Estimates for ideal, clean interfaces

compound & functional & remark & work per unit area to separate the interface into two free surfaces [J/m^2] \\
\hline
ZnGeAs$_{2}$(101) on top of BaZnF$_{4}$(010) & ML-estimated r²SCAN+rVV10 & - & 0.35 \\
MoSi$_{2}$(101) on top of NaF(100) & ML-estimated r²SCAN+rVV10 & this method failed a lab check: work of separation & 0.48 \\
WSi$_{2}$(001) on top of SrAgP(10$\bar{1}$4) & ML-estimated r²SCAN+rVV10 & this method failed a lab check: work of separation & 1.66 \\
Fm-3m YH2(110) on R3c BiAlO3(11-20) & ML-estimated r²SCAN+rVV10 & this method failed a lab check: work of separation & 2.77 \\
TaB$_{2}$(10$\bar{1}$2) on top of TiB$_{2}$(10$\bar{1}$2) & ML-estimated r²SCAN+rVV10 & - & 7.23 \\
Cu$_{2}$SiSe$_{3}$(010) on top of ZnGeP$_{2}$(110) & ML-estimated r²SCAN+rVV10 & - & 1.63 \\
WP$_{2}$(021) on top of GeSe(100) & ML-estimated r²SCAN+rVV10 & this method failed a lab check: work of separation & 0.52 \\
P4/mbm V3B2(201) on Fd-3m Ge(100) & ML-estimated r²SCAN+rVV10 & this method failed a lab check: work of separation & 2.89 \\